Surrogate-model predictions for known or invented materials (not first-principles results).

compound; method; interface dipole [eV]
P4bm Ba2TiSi2O8 (110)/R-3m LiRhO2 (0001) interface; ML-r2SCAN+rVV10; 1.16
I41/amd ScVO4(110) on Pnna SnWO4(100); ML-r2SCAN+rVV10; 0.30
P6_3/mmc Ti2AlN (0001)/P6_3/mmc MoSe2 (0001) interface; ML-r2SCAN+rVV10; 0.29
Fm-3m HfO2(111) on I4/mmm Ba2SnO4(001); ML-r2SCAN+rVV10; 2.12
P6/mmm YB2 (11-20)/F-43m LuNiSb (110) interface; ML-r2SCAN+rVV10; -0.82
Pnnm InS (100)/P6_3/mmc BaAgSb (0001) interface; ML-r2SCAN+rVV10; 3.77
P6_3/mmc LaSeF (10-10)/Fd-3m Si (111) interface, fit 3; ML-r2SCAN+rVV10; -1.15
I-42m Cu2CdSnTe4 (001)/Fm-3m MgO (100) interface; ML-r2SCAN+rVV10; 0.77
Pm-3m MgAu(111) on Fdd2 Sr3P4(110); ML-r2SCAN+rVV10; 1.03
Fm-3m NaCl(100) on R-3m YOF(0001); ML-r2SCAN+rVV10; -0.17
Pnma CoB(110) on R-3c LaAlO3(01-12); ML-r2SCAN+rVV10; 2.68
P6_3/mmc InSe (0001)/P4_2/mnm HfO2 (110) interface; ML-r2SCAN+rVV10; -0.08
Fm-3m LaTe(100) on Fm-3m ThO2(111); ML-r2SCAN+rVV10; 0.61
P-6m2 LiPd (0001)/P6_3/mmc MoTe2 (0001) interface, fit 2; ML-r2SCAN+rVV10; 0.39
P6_3/mmc Mo2GaC (10-10)/P-3m1 MgBr2 (0001) interface; ML-r2SCAN+rVV10; 0.67
Fm-3m BaF2 (110)/R-3m CuRhO2 (10-11) interface, fit 2; ML-r2SCAN+rVV10; -1.47